Q: What does ML-r2SCAN with HSE06 band edges give for H_i in magnesium zinc oxide MgZn2O3 in Imm2, no. 44 (remark: further charges may be stable)?
A: The transition level above valence band (+1/0) is 3.17 eV.

Task: estimate the ML-r2SCAN result for La3N2F3 in C2/m.
Answer: shear modulus 34.7 GPa